Neural-network predictions.

At the ML-r²SCAN+rVV10 level, In24PdAs7Se48 (P1) shows an effective hole mass of 5.3 m_0.
At the ML-r²SCAN+rVV10 level, Ti3La2O9 (P1) shows an effective hole mass of 4.1 m_0.